{"compound": "In₀.₃₁₂₅Al₀.₆₈₇₅As₀.₈₇₅P₀.₁₂₅/Cd₀.₂₅Mg₀.₇₅S₀.₄₃₇₅Se₀.₅₆₂₅ grown on Zn₀.₅Cd₀.₅Se(001)", "method": "ML-HSE06 + SOC", "remark": "this method failed a lab check", "conduction-band offset (Cd₀.₂₅Mg₀.₇₅S₀.₄₃₇₅Se₀.₅₆₂₅ minus In₀.₃₁₂₅Al₀.₆₈₇₅As₀.₈₇₅P₀.₁₂₅) [eV]": -0.23}
{"compound": "(101̄0)-oriented Ag₁₂Ca₂Cu₅ surface", "space_group": "R3̄m", "method": "ML-r²SCAN", "E_surf [J m⁻²]": 1.01}
{"compound": "NO₂PaSr", "space_group": "I4/mcm", "method": "ML-r²SCAN", "hole effective mass mp* [m0]": 0.80}
{"compound": "HfO₆PtSr₂", "space_group": "C2/m", "method": "ML-HSE", "estimated bandgap [eV]": 3.44}
{"compound": "1L MoSSe (S side down)/RhTe₂", "method": "ML-r²SCAN+rVV10 with HSE06 band edges", "remark": "this method failed a lab check", "ΦBn [eV]": 0.59}
{"compound": "IrPSb", "space_group": "P2₁/c", "system": "S_P center, in the growth that favours it most", "method": "ML-r²SCAN with HSE06 band edges", "remark": "further charges may be stable", "defect formation energy with EF halfway between the VBM and CBM [eV]": 0.74}
{"compound": "Ga₂Ni", "space_group": "I4/mmm", "method": "ML-GGA-PBEsol", "room-temperature resistivity [μΩ·cm]": 9.1}
{"compound": "BiHS₂O₇·3H₂O", "space_group": "Aea2", "method": "ML-r²SCAN+rVV10", "hole effective mass mp* [m0]": 3.6}